Estimates from a network trained on simulations for real and hypothetical materials (not simulated directly)

Q: What does ML-r2SCAN shifted to the HSE06 gap give for SrPtO₃ (space group P1̄)?
A: The birefringence at 589 nm is 0.32.

Q: What does ML-r²SCAN give for CoFe₂GeN (space group I4/mcm)?
A: The hydrostatic bulk modulus is 159 GPa.

Task: estimate the ML-r²SCAN result for CdSb₃₂O₄₇ (space group P1).
Answer: volume 17.7 Å³/atom

Task: estimate the ML-r²SCAN result for YVO₄ (space group Cmcm) (for T = 300 K).
Answer: lattice thermal conductivity 7.1 W/(m K)

Q: What does ML-r²SCAN give for C₃H₆N₈ (space group P1̄) (for T = 300 K)?
A: The lattice thermal conductivity (c) is 2.66 W/(m K).

Q: What does ML-r²SCAN give for Cr₆Ti₂₁C₂₆ (space group Fm3̄m)?
A: The size of the spin polarisation at Fermi level is 1.2 %.

Task: estimate the ML-r²SCAN result for Ca₂Pd₃Al (space group R3̄m).
Answer: plasmonic quality −ε1/ε2 at 633 nm 0.76

Q: What does ML-r2SCAN+rVV10 shifted to the HSE06 gap give for MgSb2H4F16 (space group P-1)?
A: The birefringence at 589 nm is 0.0197.

Task: estimate the ML-r²SCAN result for HfAs (space group Pnma).
Answer: transverse sound speed 2.54 km/s

Q: What does ML-HSE06 give for Ru2As3P (space group Pm)?
A: The birefringence is 0.462.

Q: What does ML-r²SCAN give for Hf₂V₃Ga (space group R3̄m)?
A: The mean interband ε2 from 800 to 2500 nm is 45.5.

Q: What does ML-r2SCAN+rVV10 shifted to the HSE06 gap give for Mg₇Be₁₀Zn₅CdTe₈Se₁₅ (space group P1̄)?
A: The estimated onset above band gap is 0.475 eV.